Within ML-r2SCAN+U, the Ni–Hf antisite pair in NiHfS<sub>3</sub> in Fmm2 (charge: 0) is found to have a formation energy of a pair of neighbouring anti-site defects of 1.79 eV.